Surrogate-model predictions

## magnesium oxide in Fm-3m, K–C complex (K(i)–C(Mg))
surrogate HSE06 hybrid DFT results
remark: shallow levels aren't counted
transition level below conduction band (+1/0): 1.54 eV

## zinc blende cadmium telluride in F-43m, Zr–Zn complex (ZrCd–ZnCd)
surrogate HSE06 hybrid DFT results
remark: shallow levels aren't counted
transition level below conduction band (+2/0): 0.06 eV

## diamond cubic silicon in Fd-3m, Ni–Cu complex (Ni(i)–Cu(i))
ML-estimated HSE06 hybrid DFT results
remark: shallow levels aren't counted
transition level below conduction band (+1/0): 0.17 eV

## β-Ga2O3 in C2/m, Cl on O's site next to Li on Ga's site
estimated HSE06 hybrid DFT results
remark: shallow levels aren't counted
transition level below conduction band (0/-1): 2.85 eV

## quartz (silica) in P3_221, Fe–Nb complex (Fe(i)–Nb(Si))
ML-HSE06 hybrid DFT results
remark: shallow levels aren't counted
transition level below conduction band (0/-1): 1.78 eV

## wurtzite gallium nitride in P6_3mc, Na–Hf complex (NaGa–HfGa)
estimated HSE06 hybrid DFT results
remark: shallow levels aren't counted
transition level below conduction band (0/-1): 2.49 eV

## m-zirconia, Na–Be complex (Na(i)–Be(Zr))
surrogate HSE06 hybrid DFT results
remark: shallow levels aren't counted
transition level below conduction band (+1/-1): 4.01 eV

## 4H-silicon carbide, F–Au complex (F(i)–Au(C))
estimated HSE06 hybrid DFT results
remark: shallow levels aren't counted
transition level below conduction band (0/-1): 1.63 eV

## HZO in Pc, Fe–Ag complex (FeHf–AgZr), chemically ordered alloy
ML-estimated HSE06 hybrid DFT results
remark: shallow levels aren't counted
transition level below conduction band (+1/0): 4.93 eV

## wurtzite AlN in P63mc, interstitial C next to interstitial H
surrogate HSE06 hybrid DFT results
remark: shallow levels aren't counted
transition level below conduction band (-1/-3): 0.57 eV

## c-boron nitride, H–Hf complex (H(i)–Hf(B))
ML-estimated HSE06 hybrid DFT results
remark: shallow levels aren't counted
transition level below conduction band (+2/0): 2.99 eV

## sapphire (alumina), Te–Na complex (TeO–NaAl)
ML-estimated HSE06 hybrid DFT results
remark: shallow levels aren't counted
transition level below conduction band (+4/+2): 7.15 eV